Predictions of a model fitted to DFT.

[ML-r²SCAN] LaRu₂IrGa₄ (R3̄m, #166): lowest plasmon energy = 15.9 eV
[ML-r²SCAN] Ca2Ru (Pnma): lowest plasmon energy = 8.9 eV
[ML-r²SCAN] V₄NbMn₅ (P4/mmm, #123): lowest plasmon energy = 14.3 eV
[ML-r²SCAN] Sc₂IrSn (P4/mmm, #123): lowest plasmon energy = 13.6 eV
[ML-r²SCAN] HfV₃Tl₄ (Im3̄m, #229): lowest plasmon energy = 12.7 eV
[ML-r²SCAN] Sc₅ZnIn₄ (P4/mmm, #123): lowest plasmon energy = 12.8 eV
[ML-r²SCAN] Ta4GaC2Si (P-6m2): lowest plasmon energy = 21.7 eV
[ML-r²SCAN] BaY₆In₉Co₃Rh₅ (R3m, #160): lowest plasmon energy = 12.5 eV
[ML-r²SCAN] Y₈Ir₂RuW (Pm, #6): lowest plasmon energy = 12.6 eV
[ML-r²SCAN] SrLaGaZn (F4̄3m, #216): lowest plasmon energy = 11.0 eV
[ML-r²SCAN] AgTi2S4 (R-3m): lowest plasmon energy = 6.4 eV
[ML-r2SCAN+rVV10] BiGeSe3 (P21/m): lowest plasmon energy = 17.3 eV